Estimates, from a fitted model

For each compound: ML-estimated band-gap energy [electron volts]; ML-estimated characteristic Debye temperature [kelvins]; ML-estimated thermal conductivity [W/(m K)]
Zn3PSe4Br, 2.6, 210, 1.2
LiTm3P2S10, 2.8, 290, 1.2
Ga0.77In0.23P0.28Sb0.72, 0.8, 280, 4.2
B3Ba10I3O13, 4.5, 220, 1.4
Ba3Nb5NO14, 2.6, 430, 1.5
Ni2TeMoS7, 1.1, 250, 2.6
Na2C3Cu3O9F2 [P6_3/mmc, no. 194], 3.1, 400, 2.6
PrSeCl, 2.3, 260, 1.4
ZrTl2Se3, 0.77, 160, 0.62
AgCSI0.0099Br0.0001N, 3.7, 150, 0.9
Ce0.9Sm0.1KSe4 [P4/nbm], 1.5, 200, 1.0
Ga0.8Ni0.2N, 2.6, 560, 19
K2WH6C4O11, 3.5, 270, 1.6
Cu0.06Ni0.94C2N2, 2.2, 300, 5.6
Si0.222Ge0.518V0.21O2, 3.4, 430, 3.4
TmAlS3 [Pnma, no. 62], 3.3, 330, 1.6
HfTl2PbO4, 2.5, 180, 1.3
SeFO, 4.0, 220, 1.9
Sr2ZnSbAs, 0.9, 250, 1.1
In0.9Mn0.1N, 1.3, 380, 18
Cs2Zn0.95Ca0.05AgC5S5N5, 3.7, 170, 1.0
As0.1PtP1.9, 0.60, 460, 28
BiOBr0.9I0.1, 2.3, 160, 0.9
CrCuTeO, 0.76, 220, 2.6
Zn3AsISe4, 2.2, 200, 1.0
NiB1.4Fe0.6O4, 2.5, 650, 8
MoSe1.22S0.78, 1.7, 270, 33
CaAlBiO3F2, 3.9, 390, 2.1
KSbO2, 2.9, 240, 2.0
NaGdTe2, 2.1, 190, 1.4
Zn3P3BrO10, 5.9, 400, 2.0
Cs2SnCl5.75Br0.25, 4.4, 130, 0.70